Calculated results with some random noise added

baddeleyite-type hafnia, La_{Hf}-Nb_{Hf} pair
functional: approximate HSE06
charge-state transition level (0/-1) referenced to the VBM: 3.76 eV